Neural-network predictions (not calculations)

ML-r2SCAN run on monoclinic La1 Sn4 Zr2 (C2, #5) finished: universal anisotropy index = 0.28
ML-r2SCAN+U run on monoclinic Co7 Cu15 O43 Te7 (Cc, #9) finished: electron density of states mass = 3 m_e
ML-r2SCAN run on cubic Ga3 N3 Re4 Ta2 (P-43m, #215) finished: interband ε2 (1 eV) = 29
ML-r2SCAN run on Na2CdGe2S6 (Cc) finished: largest harvesting figure = 2.0 GPa
ML-r2SCAN+rVV10 run on tetragonal B1 Ni1 Sr1 (P42/mmc, #131) finished: states at Fermi level = 0.54 per eV per atom
ML-r2SCAN run on orthorhombic Co3 Cr1 Rh1 Si2 Ti1 (Pmm2, #25) finished: lead of parallel spins over the best other order = 39 meV per magnetic atom
ML-r2SCAN+rVV10 shifted to the HSE06 gap run on monoclinic Br4 Rb1 Sb1 (C2/c, #15) finished: refractive index at long wavelengths = 2.0
ML-r2SCAN run on orthorhombic Ni1 Rh1 Y1 (Cmcm, #63) finished: Young's modulus = 127 GPa
ML-r2SCAN+U run on Ca2SnC6O6N6 (R-3) finished: electron density of states mass = 7 m_e
ML-HSE06 run on monoclinic Ca3 In2 P4 (C2/c, #15) finished: predicted band gap with spin-orbit coupling = 1.8 eV
ML-r2SCAN+U and HSE06 run on CuLiNiF6 (C2/c) finished: ionic permittivity = 3.8
ML-r2SCAN+U shifted to the HSE06 gap run on Ni2GaO2(BO3) ludwigite finished: predicted onset above band gap = 0.26 eV